glassy Si0.47Y0.33Al0.2O1.511N0.149 by ML-r²SCAN (remark: a learned potential made the glass) → formation energy -3.07 eV/atom
FeNiB2 (Pmma), neutral B vacancy, B-rich by ML-r²SCAN → formation energy 0.40 eV
Sn7Ti16ZrO48 (No. 44) by ML-r2SCANh → electronic permittivity 5.23
Pnma Ca2SiO4(100) on R-3m YOF(0001), fit 2 by ML-r2SCAN+rVV10 with HSE06 band edges → valence offset (film less substrate) 1.03 eV
MgCl2(0001) on GdNbO4(110) by ML-r2SCAN+rVV10 (remark: this method failed a lab check) → work of separation 0.30 J/m²
AlN(10-10) covered by Ta3Sn by ML-r2SCAN with HSE06 band edges (remark: this method failed a lab check) → electron barrier 2.61 eV
Pt(001)/FeB-structured TiB(101) stack by ML-r2SCAN+rVV10 (remark: this method failed a lab check) → work of separation 5.12 J/m²
(221)-oriented ClF5 surface (No. 36) by ML-r2SCAN+rVV10 → surface energy 0.09 J/m2
ZnAgPS4 (No. 33), point defect Tm_Zn, in the growth that favours it most by ML-r2SCAN with HSE06 band edges (remark: further charges may be stable) → formation energy with Fermi level in mid gap 1.84 eV
Zn (No. 225), isolated Sn solute atom by ML-r²SCAN → heat of solution from its element 0.84 eV
Ir4Co6FeV (No. 47) by ML-r²SCAN → shear modulus 115 GPa
junction between CdxMg1−xSe (x = 0.9375) and InAs0.125P0.75Sb0.125, (001) orientation, at the in-plane lattice constant of ZnTe by ML-HSE06+SOC (remark: this method failed a lab check) → electron barrier from the first layer into the second 0.00 eV
(10-12)-oriented Sc2LaN3 surface (No. 164) by ML-r²SCAN → surface energy 0.81 J/m2
amorphous Ta83Y17 oxide by ML-r2SCAN with HSE06's shift (remark: a learned potential made the glass; this method failed a lab check) → predicted Tauc gap 4.73 eV
(211)-oriented Rh2Ag2O7 surface (No. 227) by ML-r²SCAN → work function 6.07 eV
CoGa(110)/CaAl4O7(100) interface by ML-r2SCAN+rVV10 with HSE06 band edges (remark: this method failed a lab check) → electron barrier 2.53 eV
P-3m1 HfS2(0001) on Pnma YAlO3(100) by ML-r2SCAN+rVV10 with HSE06 band edges → valence offset (film less substrate) 1.04 eV
(110)-oriented Zn16Si7CSe40 surface (No. 8) by ML-r²SCAN → surface energy 0.25 J/m2
CaCuAl (Pnma) by ML-r2SCAN+D3 → formation energy -0.27 eV/atom
O-terminated diamond(001) covered by ZrNi2Ga by ML-r²SCAN → interface energy -3.94 J/m²
amorphous Si94Ta6 oxynitride with 12% N by ML-HSE06 (remark: a learned potential made the glass) → predicted gap with tail states 4.27 eV
BaBi2O7B2 (No. 176) by ML-r2SCAN+rVV10 → predicted band gap 3.28 eV
Y3CuSnS7 (P63) by ML-r²SCAN (remark: without LO-TO splitting) → highest zone-center phonon 391 cm-1
Ca(111) on MgWO4(010) (wolframite structure) by ML-r2SCAN+rVV10 (remark: this method failed a lab check) → work of separation 1.39 J/m²